Properties predicted by machine learning for real and hypothetical materials

We ran ML-r²SCAN with HSE06 band edges on v(S) in Ca₅SeS₄ [C2/m] (remark: further charges may be stable) and found that its transition level ε(0/+) measured from the VBM is 2.63 eV.
We ran ML-r²SCAN+rVV10 with HSE06 band edges on Se(Cl) in Be₂Te₇Cl₆ [Pnnm] (remark: further charges may be stable) and found that its transition level ε(0/+) measured from the VBM is 0.41 eV.
When Bi(Ge) in Cu₂MgGeSe₂S₂ [C2] is calculated with ML-r²SCAN with HSE06 band edges (remark: further charges may be stable), the transition level ε(0/+) measured from the VBM is 0.75 eV.
We ran ML-r²SCAN with HSE06 band edges on S on O's site in Li2O [Pnma] (remark: further charges may be stable) and found that its transition level ε(0/+) measured from the VBM is 1.14 eV.
When v(O) in PtO₂ [Pnnm] is calculated with ML-HSE06 (remark: further charges may be stable), the transition level ε(0/+) measured from the VBM is 0.35 eV.
When Ta(Y) in YSeF [P4/nmm] is calculated with ML-r²SCAN with HSE06 band edges (remark: further charges may be stable), the transition level ε(0/+) measured from the VBM is 1.27 eV.
When Tl(Pb) in CaPbS₂ [I4₁/amd] is calculated with ML-r²SCAN with HSE06 band edges (remark: further charges may be stable), the transition level ε(0/+) measured from the VBM is 0.14 eV.
When Sb(Ag) in Tm₃Ag₃Sb₄ [I4̄3d] is calculated with ML-r²SCAN with HSE06 band edges (remark: further charges may be stable; 4f levels left out), the transition level ε(0/+) measured from the VBM is 0.68 eV.
When Zr(Sc) in Sc₂Hf₄O₁₁ [Amm2] is calculated with ML-HSE06 (remark: further charges may be stable), the transition level ε(0/+) measured from the VBM is 4.66 eV.
When La(Ca) in CaMgSi [Pnma] is calculated with ML-r²SCAN with HSE06 band edges (remark: further charges may be stable), the transition level ε(0/+) measured from the VBM is 0.26 eV.
We ran ML-HSE06 on Cl on O's site in SrWO4 [I41/a] (remark: further charges may be stable) and found that its transition level ε(0/+) measured from the VBM is 3.93 eV.
When Dy(Mg) in MgSnAs₂ [I4̄2d] is calculated with ML-HSE06 (remark: further charges may be stable; 4f levels left out), the transition level ε(0/+) measured from the VBM is 1.33 eV.
When v(P) in KSnP [R3] is calculated with ML-DD-RSH-CAM (remark: further charges may be stable), the transition level ε(0/+) measured from the VBM is 0.60 eV.
We ran ML-r²SCAN with HSE06 band edges on Si(C) in H₁₅C₁₇S₃N₅ [Pna2₁] (remark: further charges may be stable) and found that its transition level ε(0/+) measured from the VBM is 0.40 eV.
When interstitial As in GaAlAs2 [R3m] is calculated with ML-HSE06 (remark: further charges may be stable), the transition level ε(0/+) measured from the VBM is 0.69 eV.
When Cl on O's site in BaNiO2 [Cmcm] is calculated with ML-r²SCAN with HSE06 band edges (remark: further charges may be stable), the transition level ε(0/+) measured from the VBM is 1.33 eV.
When Cl(O) in RbNaCaLu₄O₈ [P2/c] is calculated with ML-HSE06 (remark: further charges may be stable), the transition level ε(0/+) measured from the VBM is 5.15 eV.
When interstitial H in ZnV2O6 [Pbcn] is calculated with ML-HSE06 (remark: further charges may be stable), the transition level ε(0/+) measured from the VBM is 2.33 eV.
When Mg(Cu) in BaCuSF [P4/nmm] is calculated with ML-r²SCAN with HSE06 band edges (remark: further charges may be stable), the transition level ε(0/+) measured from the VBM is 2.54 eV.
When Mg(Ge) in Ag₂MgGeS₄ [Pc] is calculated with ML-HSE06 (remark: further charges may be stable), the transition level ε(0/+) measured from the VBM is 0.26 eV.
We ran ML-r²SCAN with HSE06 band edges on N on O's site in BaZnTe2O7 [Ama2] (remark: further charges may be stable) and found that its transition level ε(0/+) measured from the VBM is 1.56 eV.
When Si(H) in N₃H [Cc] is calculated with ML-HSE06 (remark: further charges may be stable), the transition level ε(0/+) measured from the VBM is 2.82 eV.
When N(O) in In₂Ti₂O₇ [C2/m] is calculated with ML-r²SCAN with HSE06 band edges (remark: further charges may be stable), the transition level ε(0/+) measured from the VBM is 1.72 eV.
We ran ML-HSE06 on interstitial H in CaBi2O4 [C2/m] (remark: further charges may be stable) and found that its transition level ε(0/+) measured from the VBM is 2.93 eV.